Formula	Space group	System	Method	Result
rhombohedral K₂Tl₂Ta₃WS₁₂	R3m	-	ML-r2SCAN	electron-phonon resistivity at 300 K 161 micro-ohm cm
TaNb3HgS4	P-1	(001) surface	ML-PBEsol	surface formation energy 0.32 J/m²